Surrogate-model predictions

Task: estimate the ML-r2SCAN+rVV10 result for cubic ScN(100) on top of rock-salt LiF(100).
Answer: ideal work of separation 0.5 J m⁻²

Task: estimate the ML-r2SCAN+rVV10 result for tetragonal AlGaAs2(100) [zincblende (110)] on top of perovskite LaRhO3(001).
Answer: ideal work of separation 2.5 J m⁻²

Task: estimate the ML-r2SCAN+rVV10 result for cubic RbI(110) on top of cubic CdTe(110).
Answer: ideal work of separation 0.2 J m⁻²

Task: estimate the ML-r2SCAN+rVV10 result for hexagonal Mg(0001) on top of layered antiperovskite Na4OI2(001) (remark: this method failed a lab check: work of separation).
Answer: ideal work of separation 0.2 J m⁻²

Task: estimate the ML-r2SCAN+rVV10 result for orthorhombic Sr2In2O5(100) on top of tetragonal BaHfN2(001).
Answer: ideal work of separation 1.9 J m⁻²

Q: What does ML-r2SCAN+rVV10 give for A15 Cr3Si(110) on top of monoclinic BiO2(100) (remark: this method failed a lab check: work of separation)?
A: The ideal work of separation is 3.7 J m⁻².

Q: What does ML-r2SCAN+rVV10 give for tetragonal NbAs(103) on top of CrB-type NiB(110)?
A: The ideal work of separation is 2.5 J m⁻².

Q: What does ML-r2SCAN+rVV10 give for tetragonal Mo5Ge3(100) on top of fcc Pb(100)?
A: The ideal work of separation is 1.6 J m⁻².

Q: What does ML-r2SCAN+rVV10 give for P6/mmm AlB2(0001) on Fm-3m NbN(100)?
A: The ideal work of separation is 2.8 J m⁻².

Task: estimate the ML-r2SCAN+rVV10 result for CsCl-type PrCd(111) on top of trigonal Ta2C(0001).
Answer: ideal work of separation 3 J m⁻²

Task: estimate the ML-r2SCAN+rVV10 result for tetragonal YSi2(001) on top of PbFCl-type BaHCl(001) (remark: this method failed a lab check: work of separation).
Answer: ideal work of separation 0.4 J m⁻²

Task: estimate the ML-r2SCAN+rVV10 result for Im-3m Cr(111) on R-3 BiI3(01-12) (remark: this method failed a lab check: work of separation).
Answer: ideal work of separation 1.8 J m⁻²

Q: What does ML-r2SCAN+rVV10 give for orthorhombic Co2Si(001) on top of monoclinic CaGa4O7(20-1) (remark: this method failed a lab check: work of separation)?
A: The ideal work of separation is 1.6 J m⁻².

Q: What does ML-r2SCAN+rVV10 give for tetragonal CuAlS2(101) on top of cubic SrF2(110)?
A: The ideal work of separation is 0.9 J m⁻².

Task: estimate the ML-r2SCAN+rVV10 result for Pm-3m ZrRu(111) on F-43m InP(111)A (remark: this method failed a lab check: work of separation).
Answer: ideal work of separation 3.4 J m⁻²

Q: What does ML-r2SCAN+rVV10 give for bcc Li(110) on top of cubic TiPtGe(110) (remark: this method failed a lab check: work of separation)?
A: The ideal work of separation is 2.3 J m⁻².

Q: What does ML-r2SCAN+rVV10 give for tetragonal Pt3Ge(101) on top of palmierite-type Ba3P2O8(0001) (remark: this method failed a lab check: work of separation)?
A: The ideal work of separation is 0.7 J m⁻².

Q: What does ML-r2SCAN+rVV10 give for hexagonal TaB2(0001) on top of rhombohedral NaInS2(10-14) (remark: this method failed a lab check: work of separation)?
A: The ideal work of separation is 2.3 J m⁻².

Task: estimate the ML-r2SCAN+rVV10 result for Pm-3m K3AuO(110) on I222 Ag2BaSnSe4(001).
Answer: ideal work of separation 0.4 J m⁻²

Q: What does ML-r2SCAN+rVV10 give for hexagonal NiSb(0001) on top of hexagonal V2AlC(0001)?
A: The ideal work of separation is 4.4 J m⁻².

Task: estimate the ML-r2SCAN+rVV10 result for rhombohedral AlF3(01-12) on top of cubic Rb2O(110).
Answer: ideal work of separation 0.5 J m⁻²

Q: What does ML-r2SCAN+rVV10 give for Pnma LaAsTe(101) on P21/c NdSe2(100)?
A: The ideal work of separation is 0.6 J m⁻².

Task: estimate the ML-r2SCAN+rVV10 result for tetragonal FePt(001) on top of antiperovskite K3OI(100) (remark: this method failed a lab check: work of separation).
Answer: ideal work of separation 1.4 J m⁻²

Task: estimate the ML-r2SCAN+rVV10 result for cubic TiN(100) on top of orthorhombic Na3AgO2(110) (remark: this method failed a lab check: work of separation).
Answer: ideal work of separation 1.3 J m⁻²